Machine-learning estimates, not calculations

Task: estimate the ML-r2SCAN+rVV10 result for Pm-3m HfRu(100) on I4/mcm Co2B(211).
Answer: interfacial work of separation 5.2 J m⁻²